ML estimates for possibly hypothetical materials (not simulated directly):

Q: What does ML-DFT (r2SCAN) give for glassy Si0.56Ti0.44O1.41N0.4 (remark: a learned potential made the glass)?
A: The predicted gap with tail states is 2.1 eV.

Q: What does ML-DFT (r2SCAN) give for glassy SiO2-Y2O3-Al2O3 (molar ratio 75:13.8:11.2) (remark: a learned potential made the glass)?
A: The predicted gap with tail states is 4.7 eV.

Task: estimate the ML-hybrid DFT (HSE06) result for glassy Si0.38Sc0.31Ti0.18Ta0.13O1.27N0.42 (remark: a learned potential made the glass).
Answer: predicted gap with tail states 3.5 eV

Task: estimate the ML-hybrid DFT (HSE06) result for glassy Sb87Se13 (remark: a learned potential made the glass).
Answer: predicted gap without tail states 1.2 eV

Q: What does ML-hybrid DFT (HSE06) give for amorphous Se55Sr32Hf13 oxynitride with 14% N (remark: a learned potential made the glass)?
A: The predicted gap with tail states is 4.0 eV.

Task: estimate the ML-hybrid DFT (HSE06) result for amorphous Si67Ta21La12 oxide (remark: a learned potential made the glass).
Answer: predicted gap with tail states 5.3 eV

Q: What does ML-hybrid DFT (HSE06) give for glassy Si0.57Mg0.43O0.85N0.48 (remark: a learned potential made the glass)?
A: The predicted gap with tail states is 4.2 eV.

Q: What does ML-hybrid DFT (HSE06) give for glassy SiO2-La2O3-MgO (molar ratio 78:13:9) (remark: a learned potential made the glass)?
A: The predicted gap with tail states is 5.8 eV.

Task: estimate the ML-r2SCAN+D3 result for glassy Sb61Se39 (remark: a learned potential made the glass).
Answer: predicted gap without tail states 1.1 eV

Task: estimate the ML-hybrid DFT (HSE06) result for glassy Ga0.69Al0.31O0.91N0.39 (remark: a learned potential made the glass).
Answer: predicted gap with tail states 3.4 eV

Q: What does ML-DFT (r2SCAN) give for amorphous Si86Ti14 oxynitride with 36% N (remark: a learned potential made the glass)?
A: The predicted gap with tail states is 2.0 eV.

Task: estimate the ML-hybrid DFT (HSE06) result for glassy As48Se20Sb16Te16 (remark: a learned potential made the glass).
Answer: predicted gap without tail states 1.5 eV

Task: estimate the ML-r2SCAN+D3 result for glassy Se82Ga9Sb9 (remark: a learned potential made the glass).
Answer: predicted gap without tail states 1.2 eV

Q: What does ML-hybrid DFT (HSE06) give for glassy Se55Te22As18Si5 (remark: a learned potential made the glass)?
A: The predicted gap without tail states is 1.9 eV.

Task: estimate the ML-hybrid DFT (HSE06) result for amorphous Al62Sr20As18 oxide (remark: a learned potential made the glass).
Answer: predicted gap with tail states 4.9 eV

Q: What does ML-hybrid DFT (HSE06) give for glassy Al0.67Ta0.33O1.62N0.14 (remark: a learned potential made the glass)?
A: The predicted gap with tail states is 4.4 eV.

Task: estimate the ML-DFT (r2SCAN) result for glassy SiO2-MgO-Ta2O5 (molar ratio 84.1:13.3:2.6) (remark: a learned potential made the glass).
Answer: predicted gap with tail states 4.2 eV

Q: What does ML-hybrid DFT (HSE06) give for glassy Se42Sb32Ge18As8 (remark: a learned potential made the glass)?
A: The predicted gap without tail states is 1.6 eV.

Task: estimate the ML-r2SCAN+D3 result for melt-quenched amorphous Ga85Ge11As4 (remark: a learned potential made the glass).
Answer: predicted gap without tail states 1.7 eV

Task: estimate the ML-hybrid DFT (HSE06) result for glassy Se45Te24Ga18Sb13 (remark: a learned potential made the glass).
Answer: predicted gap without tail states 1.6 eV

Q: What does ML-hybrid DFT (HSE06) give for glassy SiO2-Ta2O5 (molar ratio 97.4:2.6) (remark: a learned potential made the glass)?
A: The predicted gap with tail states is 6.2 eV.

Task: estimate the ML-r2SCAN+D3 result for glassy S65Te26Al9 (remark: a learned potential made the glass).
Answer: predicted gap without tail states 1.3 eV

Q: What does ML-r2SCAN+D3 give for amorphous As8Si21S37Te34 (remark: a learned potential made the glass)?
A: The predicted gap without tail states is 1.6 eV.

Task: estimate the ML-hybrid DFT (HSE06) result for glassy SrO-SiO2-Al2O3 (molar ratio 57.1:37:5.8) (remark: a learned potential made the glass).
Answer: predicted gap with tail states 5.1 eV